All values below are estimates from a machine-learned model of what the named method would give, not calculations or measurements. Some random noise has been added.

In the ML-estimated HSE06 description of the hydrogen-on-Mo substitution with a single zinc adatom as its nearest neighbour in monolayer MoTe2, the pair dissociation energy (energy needed to split the neutral pair into isolated neutral defects) is 2.98 eV.
For Au(001) bonded to IrSi(011) with 13.7 boron atoms per square nanometre in between (remark: this method has passed no lab check, and failed one on pairs that react), the work of separation after relaxation at the ML-estimated r2SCAN+rVV10 level of theory is about 1.96 J m-2.
Modelling an interface between Al0.9Mg0.1O1.45 and SiGe(001) containing a single aluminum interstitial (remark: an idealized interface; a learned potential made the glass) with ML-estimated r²SCAN, one finds that the minimum segregation energy (interface minus semiconductor interior, at the most favourable site) is -3.0 eV.
What does ML-estimated r2SCAN+rVV10 give for the work of separation (relaxed, with the impurity staying on whichever surface gives the lower energy) of Au(111) on Re-terminated ReB2(0001) with chlorine at 0.14 monolayer coverage between them (remark: this method has passed no lab check, and failed one on pairs that react)? about 1.6 J m-2.
The ML-estimated r²SCAN value of the relaxed adhesion energy (work per area to split the interface, minimized over which surface keeps the impurity) for the W(110)/Si-terminated Ti3SiC2(0001) interface after the addition of 7.4 atoms of chlorine per square nanometre (remark: not checked against measurements) is 0.1 J m-2.
Evaluating the association energy (neutral defects, > 0 is attractive) for a Fe interstitial defect adjacent to a S-for-N substitution (Fe_{i}–S_{N}) in beta-silicon nitride with ML-estimated HSE06 gives 0.9 eV.
ML-estimated r²SCAN segregation energy (dopant energy at the best interface site minus that inside the semiconductor) for the Ta (bcc)/Ge(111) interface with arsenic on a host lattice site (remark: an idealized interface): -1.9 eV.
Modelling V3Pd on Si(111) with a single oxygen interstitial at the interface (remark: an idealized interface) with ML-estimated r²SCAN, one finds that the segregation energy (best interface site versus semiconductor bulk, negative values favour pile-up) is about -0.63 eV.
We consider the Nb–Fe complex (Nb_i–Fe_i) in rhombohedral AlLaO3 (R-3c), for which the ML-estimated HSE06 binding energy (positive if they attract) (between neutral defects) is about 1.31 eV.
As for the Ru_i-Ta_i complex in tungstenite (tungsten(IV) sulfide) (P6_3/mmc), the binding energy (positive if they attract) (between neutral defects) with ML-estimated HSE06 comes out at 1.43 eV.
For the Sn–Re complex (SnGe–ReGe) in zincblende Si0.5Ge0.5 (an ordered alloy), ML-estimated HSE06 gives the association energy (isolated defects minus complex) for neutral pair from neutral constituents as 0.4 eV.
For reference, the ML-estimated r²SCAN segregation energy (final minus initial energy as the dopant leaves the semiconductor interior for the best interface site) for the GdSi (FeB type)/Si(110) interface with one platinum atom in an interstitial position (remark: an idealized interface) is -4.0 eV.
With exchange and correlation described by ML-estimated r²SCAN, the best-site segregation energy (interface minus semiconductor interior) for zirconium at an interstitial site at the interface of VIr3 (relaxed from COD 1538096) on SiGe(110) (remark: an idealized interface) is about -2.16 eV.
